Predictions of a model fitted to DFT for possibly hypothetical materials (not calculations):

Formula & Symmetry & Functional & Result \\
\hline
Ce$_3$GeN$_2$ & P6$_3$/mmc & ML-r²SCAN, from the Fermi surface & average unscreened plasma frequency 2.09 eV \\
La$_4$Zr$_3$Al$_3$Ag$_2$ & P3m1 & ML-r²SCAN & ħω_p 1.99 eV \\
Mg6Ni5Ru & C2/m & ML-r²SCAN & ħω_p 3.82 eV \\
Ta$_{10}$ZnInS$_{16}$ & C2/m & ML-r²SCAN & ħω_p 1.72 eV \\
ScS$_3$ & Cmcm & ML-r²SCAN+rVV10 & ħω_p 5.35 eV \\
Zn4CoNi7PtAu7 & Immm & ML-r²SCAN & ħω_p 4.31 eV \\
Ag12GaAl6 & R-3 & ML-r²SCAN & ħω_p 5.50 eV \\
ordered Hf$_{0.6}$Zr$_{1.6}$Ti$_{0.8}$IrPt$_2$ & P$\bar{6}$m2 & ML-r²SCAN & ħω_p 2.33 eV \\
MgZr$_4$Si & P4/mmm & ML-r²SCAN & ħω_p 3.24 eV \\
Mg4TaN4 & P-4m2 & ML-r²SCAN & ħω_p 1.87 eV \\
Sc2Pd2Ga3Al & Cm & ML-r²SCAN & ħω_p 4.08 eV \\
CsCrRu6 & P4/mmm & ML-r²SCAN & ħω_p 4.14 eV \\
La2SbTe3 & P-4m2 & ML-r²SCAN+rVV10 & ħω_p 4.73 eV \\
PdPt$_3$Be$_2$ & Pm & ML-r²SCAN & ħω_p 6.23 eV \\
ordered Ba$_{0.5}$Sr$_{1.5}$Pd & Pm$\bar{3}$m & ML-r²SCAN+rVV10 & ħω_p 2.25 eV \\
Ti3GeSb2Te12 & P-1 & ML-r²SCAN+rVV10 & ħω_p 1.47 eV \\
CaEr2GaSi2NiIr & I-4m2 & ML-r²SCAN & ħω_p 3.03 eV \\
Y$_6$In$_6$As$_3$S$_3$O$_8$ & P4mm & ML-r²SCAN+rVV10 & ħω_p 2.88 eV \\
ordered Al$_{0.5}$Ga$_{0.5}$Ru$_5$W$_2$Au$_2$ & P1 & ML-r²SCAN & ħω_p 2.71 eV \\
Ti$_{12}$Mo$_4$P$_2$N$_3$ & Cmcm & ML-r²SCAN & ħω_p 2.17 eV \\
Ca$_2$Nb$_9$Si$_3$Mo$_9$IrW$_3$ & R3m & ML-r²SCAN & ħω_p 2.96 eV \\
La2AgSn4Te3Pt5Au & C2 & ML-r²SCAN & ħω_p 2.44 eV \\
Y$_3$Mg$_{10}$Zn$_2$GaNi$_3$ & P1 & ML-r²SCAN & ħω_p 3.21 eV \\
NaTi3Cd2Cu3Si3 & Pnma & ML-r²SCAN & ħω_p 2.22 eV \\
BaY4S6 & Cmcm & ML-r²SCAN & ħω_p 2.66 eV \\
TaPt4Ag & C2/m & ML-r²SCAN & ħω_p 4.42 eV \\
Ca$_3$Ac$_2$Mn$_2$Co$_4$Ni$_{10}$ & P4$_2$mc & ML-r²SCAN & ħω_p 2.74 eV \\
Zr$_{21}$Sc$_3$Ag$_{40}$ & P312 & ML-r²SCAN & ħω_p 2.12 eV \\
BaRu$_2$Ge$_2$ & I4/mmm & ML-r²SCAN & ħω_p 2.47 eV \\
NiMoAgO$_6$ & P4$_2$nm & ML-r²SCAN+U & ħω_p 1.07 eV \\
HfZrTi$_3$Zn$_3$ & Immm & ML-r²SCAN & ħω_p 2.10 eV \\
Sc$_6$Ni$_2$Sn & Immm & ML-r²SCAN & ħω_p 1.48 eV \\